Approximate values: calculated results with some random noise added.

The approximate HSE06 data give the binding energy (energy cost of separating the pair) for neutral defects for the Te-H pair (Te_{As}–Hᵢ) in cubic gallium monoarsenide as 1.6 eV.
The approximate r2SCAN result for the ΔG_seg at grain boundaries of a solid solution of chlorine in gold at a temperature of 400 K is about -0.44 eV.
We report the approximate HSE06+SOC conduction-band offset (Al₀.₁₂₅Ga₀.₈₇₅As minus GaAs₀.₃₇₅P₀.₆₂₅) for the GaAs₀.₃₇₅P₀.₆₂₅/Al₀.₁₂₅Ga₀.₈₇₅As heterojunction grown on GaAs(001) as 0.00 eV.
Approximate r2SCAN | V_{Nb}-mediated Si_{Nb} diffusion in bcc columbium | binding energy between a solute atom and a vacancy (positive if favourable) | about 0.56 eV
The short answer is that the approximate HSE06+SOC conduction-band offset (AlAs₀.₁₈₇₅P₀.₈₁₂₅ minus In₀.₆₂₅Al₀.₁₈₇₅Ga₀.₁₈₇₅P) for In0.625Al0.1875Ga0.1875P/AlAs0.1875P0.8125 on GaAs0.8125P0.1875(001) is -0.1 eV.
The short answer is that the approximate HSE06 conduction-band offset (Ge minus Si) for the interface between Ge and the Si(110) substrate is -0.10 eV.
Result for the P-P pair (P_{Si}–P_{Si}) in hafnium(IV) silicate (HfSiO₄) (I4₁/amd) (remark: some electrons of P_Si–P_Si(-6) may be the host's own; P_Si–P_Si(-6) may not be converged; the host may rearrange around P_Si–P_Si(-6)), approximate HSE06 level, metastable (5-/6-) thermodynamic transition level below the conduction band edge: 1.15 eV.
The approximate r2SCAN value of the ΔEm ([0 0 1] direction) for interstitial vanadium diffusion in β-trisilicon tetranitride (+2 charge state, unpaired electrons: 3) is 1.28 eV.
Approximate HSE06 predicts the metastable (+/0) thermodynamic transition level above the valence band edge for the P-P pair (P_{Si}–P_{Si}) in sinoite (disilicon dinitride oxide) to be 2.35 eV.
Entry for the SrHf₀.₇₅Ti₀.₂₅O₃/lead titanate heterojunction grown on SrHf₀.₇₅Ti₀.₂₅O₃(001) (remark: this method failed a lab check: barrier for electrons): approximate dielectric-dependent hybrid+SOC conduction-band offset (PbTiO₃ minus SrHf₀.₇₅Ti₀.₂₅O₃) = about -1.00 eV.
We report the approximate HSE06 (Ansatz, unrelaxed, k points: 2) E_seg (bulk → site) for sample 2 of the contact of amorphous Ti₀.₆₂(Si,Ge)0.38 on Si₀.₅Ge₀.₅ with Ge replaced by Al at plane 3, site 4 (3 Ge and 1 Si neighbours) as -0.57 eV.
For the (2+/0) thermodynamic transition level above the valence band edge of N on O's site next to interstitial H in β-Ga2O3 (C2/m), approximate PBE0 yields 1.7 eV.
